| compound | space group | method | product of resistivity and electron mean free path along the most favourable axis [×10⁻¹⁶ Ω m²] |
|---|---|---|---|
| SrVMnGe2 | I-4m2 | ML-DFT-r2SCAN | 39.4 |
| AlAuY | Imm2, no. 44 | ML-DFT-r2SCAN | 13.6 |
| La3Si2PIr | C2/m, no. 12 | ML-DFT-r2SCAN | 27.7 |
| Ga3CaGe | I4mm, no. 107 | ML-DFT-r2SCAN | 12.6 |
| V3MnRu4 | Pmmm | ML-DFT-r2SCAN | 10.6 |
| BiPr2O2 | P-3m1, no. 164 | ML-DFT-r2SCAN | 18.0 |
| Ca3Pt2In3 | C2/m | ML-DFT-r2SCAN | 14.3 |
| Pd18Co3Y10Ca5 | Immm, no. 71 | ML-DFT-r2SCAN | 21.2 |
| RuCoLa2Ge2 | P-1, no. 2 | ML-DFT-r2SCAN | 25.9 |
| Er3NbMo9Ir4 | Cm | ML-DFT-r2SCAN | 15.1 |
| Se4SnP | P4/mmm, no. 123 | ML-DFT-r2SCAN | 19.3 |
| YSc5Pt6 | P-62m | ML-DFT-r2SCAN | 10.3 |
| SnNi3Mo2Si4 | P-4m2, no. 115 | ML-DFT-r2SCAN | 22.5 |
| ZrNi2Se4 | P-42m, no. 111 | ML-r²SCAN+rVV10 | 51.1 |
| BaV2P2 | I4/mmm | ML-DFT-r2SCAN | 18.6 |
| Si2In | Cmmm, no. 65 | ML-DFT-r2SCAN | 16.0 |